Surrogate-model predictions

| Formula | Space group | System | Theory | Migration enthalpy [eV] |
|---|---|---|---|---|
| SiC | F-43m | Li on C moving with a neighbouring V_C, q = +1, 3C | ML-r2SCAN | 3.81 |